A fitted model's guesses for known or invented materials:

When Al4Fe3Ni2Rh3 in P31m, #157 is calculated with ML-r2SCAN, the ρλ product along the best axis is 13.8 ×10⁻¹⁶ Ω m².
We ran ML-r²SCAN+U shifted to the HSE06 gap on SrCa2VF8 in P2/m, #10 and found that its direct absorption edge (α = 10 μm⁻¹) is 8.60 eV.